Neural-network predictions for real and hypothetical materials (not simulated directly)

Formula & Symmetry & Functional & Lowest plasmon [eV] \\
\hline
SmZr4B4 & P42/nmc & ML-DFT-r2SCAN & 18 \\
Sc2MgIn3 & P-3m1 & ML-DFT-r2SCAN & 13 \\
MgZr7Al6 & P-6m2 & ML-DFT-r2SCAN & 16 \\
SrAg4Rh2 & P42/mnm & ML-DFT-r2SCAN & 8 \\
NiMn3Bi8 & R-3 & ML-r2SCAN+rVV10 & 15 \\
Ni8BiGe2 & Immm & ML-DFT-r2SCAN & 17 \\
TiCoPdAl & F-43m & ML-DFT-r2SCAN & 16 \\
ScNb2Ca9 & P4/mmm & ML-DFT-r2SCAN & 9 \\
Hf18Cd2FeCu2Rh & P-62m & ML-DFT-r2SCAN & 16 \\
Zn4Co2Ir5PtW2 & P2 & ML-DFT-r2SCAN & 18 \\
LiNb3S6 & P63/mcm & ML-DFT-r2SCAN & 1 \\
SrMgGa10 & Pmmm & ML-DFT-r2SCAN & 13 \\
Mg5GaSe4 & I4/m & ML-DFT-r2SCAN & 10 \\
Y3Ca2Si & Cmcm & ML-DFT-r2SCAN & 11 \\
Mn7Co & Im-3m & ML-DFT-r2SCAN & 13 \\
Mn4Pt15Ga & P4/mmm & ML-DFT-r2SCAN & 22 \\
Y4Rh12Si & Im-3m & ML-DFT-r2SCAN & 11 \\
IrPd3Zn4 & P4/mmm & ML-DFT-r2SCAN & 15 \\
BaPtYb2 & P6/mmm & ML-DFT-r2SCAN & 8 \\
CaRhAl3 & Pnma & ML-DFT-r2SCAN & 15 \\
V3Rh4Si & R-3m & ML-DFT-r2SCAN & 16 \\
HfNb3S6 & P6322 & ML-DFT-r2SCAN & 21 \\
Sc4IrCu2In & R-3m & ML-DFT-r2SCAN & 13 \\
BaSmPt4 & F-43m & ML-DFT-r2SCAN & 12 \\